Predictions of a model fitted to DFT for materials that may not exist (not simulated directly):

We ran ML-r2SCAN on a TaSi3 gate electrode on amorphous SiO2 (remark: a learned potential made the glass; this method failed a lab check) and found that its effective work function is 4.35 eV.
When PbAu5Sb (space group No. 123) is calculated with ML-r²SCAN, quasi-harmonic to first order, the mean linear thermal expansion at 300 K by r2SCAN is 20.5 10⁻⁶/K.
When interstitial O in CaSr4Au2O8 (space group I4/mmm) is calculated with ML-HSE06 (remark: further charges may be stable), the transition level above valence band (0/-1) is 1.39 eV.
When a Br_Se center in CoGeSe (space group No. 4) is calculated with ML-HSE06 (remark: further charges may be stable), the transition level above valence band (0/-1) is 0.65 eV.
When a V_P center in Sn2Mg2As3P (space group No. 5) is calculated with ML-DD-RSH-CAM (remark: further charges may be stable), the transition level above valence band (+1/0) is 0.77 eV.
When a-La2O3–HfO2 (37 mol% La2O3, 63 mol% HfO2) is calculated with ML-r2SCAN (remark: a learned potential made the glass), the static dielectric constant is 22.6.
We ran ML-r²SCAN+rVV10 with HSE06 band edges on ML phosphorene/CoSi2(111) (remark: this method failed a lab check) and found that its electron barrier is 0.56 eV.
We ran ML-r²SCAN+U on WCoTeS6 (space group No. 163) and found that its plasma frequency is 1.40 eV.
We ran ML-HSE06 on a V_H center in BaHI3O9 (space group No. 14) (remark: further charges may be stable) and found that its transition level above valence band (0/-1) is 1.10 eV.
When ML MoSe2/Ti2CCl2 is calculated with ML-r²SCAN+rVV10 with HSE06 band edges (remark: this method failed a lab check), the electron barrier is 0.92 eV.
When a S_Zn center in ordered ZnTe0.125S0.875 (space group No. 216) is calculated with ML-r²SCAN with HSE06 band edges (remark: further charges may be stable), the transition level above valence band (+1/0) is 0.33 eV.
We ran ML-r2SCAN on a neutral Nd vacancy in NdY3Pt4 (space group P4/mmm) (Nd-rich) and found that its formation energy is 2.88 eV.
When Cr5NiS12 (space group No. 12) is calculated with ML-r²SCAN+rVV10, the shear modulus is 22.7 GPa.
We ran ML-r²SCAN+rVV10 on Al2Ca6Se3S5 (space group No. 130) and found that its electron effective mass is 0.70 m_e.
We ran ML-HSE06 + SOC on In0.5Ga0.5Sb/In0.4375Al0.5625Sb on In0.6875Ga0.3125As(001) (remark: this method failed a lab check) and found that its electron barrier from the first layer into the second is 0.27 eV.
When Cr7YNd8O24 (space group No. 2) is calculated with ML-r²SCAN+U, the electron effective mass is 2.56 m_e.
When fcc Cu(110) deposited on monoclinic Pb2O3(100) is calculated with ML-r²SCAN+rVV10 with HSE06 band edges (remark: this method failed a lab check), the electron barrier is 0.40 eV.
We ran ML-r²SCAN+rVV10 on a film of Ni(001) on MgO(110) (remark: this method failed a lab check) and found that its work of separation is 2.26 J/m².
We ran ML-r2SCAN on Pd4Rh4Ge (space group No. 139) and found that its bulk modulus is 211 GPa.
We ran ML-r2SCAN on the (101) surface plane of RhFeMn2 (space group No. 119) and found that its work function is 3.98 eV.
We ran ML-r2SCAN on a-Si0.44Al0.31Hf0.25O0.74N0.74 (remark: a learned potential made the glass) and found that its static dielectric constant is 11.4.
When the (112) surface plane of InAg5Na (space group No. 119) is calculated with ML-r2SCAN, the work function is 3.76 eV.
We ran ML-r²SCAN+rVV10 on a-PbO–TeO2 (75 mol% PbO, 25 mol% TeO2) (remark: a learned potential made the glass) and found that its formation energy is -1.22 eV/atom.
We ran ML-r²SCAN+rVV10 on AgCuCdGeHf4 (space group No. 82) and found that its plasma frequency is 2.59 eV.